Neural-network predictions for real and hypothetical materials:

Calculations on P63/mmc Ru(10-10) on 4H SiC(10-10) with ML-r2SCAN+rVV10 (remark: this method failed a lab check) yield a work of separation of 3.9 J/m2.
Calculations on the AlB2-type YSi₂(101̄1)/cubic MgTe₂(110) interface with ML-r2SCAN+rVV10 (remark: this method failed a lab check) yield a work of separation of 0.8 J/m2.